interface between Hf₃Fe and SiO₂; ML-r2SCAN (remark: a learned potential made the glass; this method failed a lab check); gate electrode EWF 3.68 eV
interface between largely disordered CuHf and ZrO₂; ML-r2SCAN (remark: a learned potential made the glass; this method failed a lab check); gate electrode EWF 3.64 eV
interface between largely disordered TiZn and HfO₂; ML-r2SCAN (remark: a learned potential made the glass; this method failed a lab check); gate electrode EWF 3.71 eV
interface between AuLa and SiO₂; ML-r2SCAN (remark: a learned potential made the glass; this method failed a lab check); gate electrode EWF 3.18 eV
interface between Sn₃Zn and HfO₂; ML-r2SCAN (remark: a learned potential made the glass; this method failed a lab check); gate electrode EWF 4.16 eV
interface between crystalline WZr and HfO₂; ML-r2SCAN (remark: a learned potential made the glass; this method failed a lab check); gate electrode EWF 3.61 eV
interface between ScW and SiO₂; ML-r2SCAN (remark: a learned potential made the glass; this method failed a lab check); gate electrode EWF 3.32 eV
interface between Rh₃Ga and SiO₂; ML-r2SCAN (remark: a learned potential made the glass; this method failed a lab check); gate electrode EWF 4.57 eV
interface between largely disordered LuTi and ZrO₂; ML-r2SCAN (remark: a learned potential made the glass; this method failed a lab check); gate electrode EWF 3.51 eV
interface between Al₃Re and ZrO₂; ML-r2SCAN (remark: a learned potential made the glass; this method failed a lab check); gate electrode EWF 3.66 eV
interface between largely disordered Pt₃Sr and Al₂O₃; ML-r2SCAN (remark: a learned potential made the glass; this method failed a lab check); gate electrode EWF 4.06 eV
interface between W₃Au and ZrO₂; ML-r2SCAN (remark: a learned potential made the glass; this method failed a lab check); gate electrode EWF 4.24 eV
Ru3Rh on amorphous HfO2; ML-r2SCAN (remark: a learned potential made the glass; this method failed a lab check); gate electrode EWF 4.45 eV
interface between V₃Ti and SiO₂; ML-r2SCAN (remark: a learned potential made the glass; this method failed a lab check); gate electrode EWF 3.83 eV
interface between crystalline Al₃Ag and HfO₂, with 4.5 interfacial O atoms per nm²; ML-r2SCAN (remark: a learned potential made the glass; this method failed a lab check); gate electrode EWF 3.50 eV
interface between Ti and ZrO₂, with 2 interfacial O atoms per nm²; ML-r2SCAN (remark: a learned potential made the glass; this method failed a lab check); gate electrode EWF 3.61 eV
crystalline Ta3MoN4 on amorphous Al2O3; ML-r2SCAN (remark: a learned potential made the glass; this method failed a lab check); gate electrode EWF 5.09 eV
interface between AuCa and HfO₂; ML-r2SCAN (remark: a learned potential made the glass; this method failed a lab check); gate electrode EWF 3.33 eV
interface between crystalline Pd₃Al and ZrO₂; ML-r2SCAN (remark: a learned potential made the glass; this method failed a lab check); gate electrode EWF 4.50 eV
Pb3Mo on amorphous HfSiO4; ML-r2SCAN (remark: a learned potential made the glass; this method failed a lab check); gate electrode EWF 4.23 eV
crystalline PbZrC2 on amorphous ZrO2 with 2 O/nm² between them; ML-r2SCAN (remark: a learned potential made the glass; this method failed a lab check); gate electrode EWF 3.73 eV
interface between largely disordered Zr₃Ni and ZrO₂; ML-r2SCAN (remark: a learned potential made the glass; this method failed a lab check); gate electrode EWF 3.62 eV
interface between Al and SiO₂; ML-r2SCAN (remark: a learned potential made the glass; this method failed a lab check); gate electrode EWF 3.93 eV
interface between Pd and HfO₂, with 4.5 interfacial O atoms per nm²; ML-r2SCAN (remark: a learned potential made the glass; this method failed a lab check); gate electrode EWF 5.94 eV
interface between largely disordered RuSr and HfO₂; ML-r2SCAN (remark: a learned potential made the glass; this method failed a lab check); gate electrode EWF 3.38 eV
interface between crystalline Ag₃Mo and Al₂O₃, with 7 interfacial O atoms per nm²; ML-r2SCAN (remark: a learned potential made the glass; this method failed a lab check); gate electrode EWF 5.71 eV
interface between largely disordered Ni₃Zr and ZrO₂; ML-r2SCAN (remark: a learned potential made the glass; this method failed a lab check); gate electrode EWF 3.81 eV
crystalline NbTiN2 on amorphous HfO2 with 2 O/nm² between them; ML-r2SCAN (remark: a learned potential made the glass; this method failed a lab check); gate electrode EWF 4.41 eV
interface between Ir₃Zr and HfSiO₄; ML-r2SCAN (remark: a learned potential made the glass; this method failed a lab check); gate electrode EWF 4.49 eV
interface between Ru₃Ti and HfO₂; ML-r2SCAN (remark: a learned potential made the glass; this method failed a lab check); gate electrode EWF 4.16 eV
interface between crystalline ScRu and Al₂O₃; ML-r2SCAN (remark: a learned potential made the glass; this method failed a lab check); gate electrode EWF 3.71 eV
largely disordered ReHf on amorphous SiO2; ML-r2SCAN (remark: a learned potential made the glass; this method failed a lab check); gate electrode EWF 3.65 eV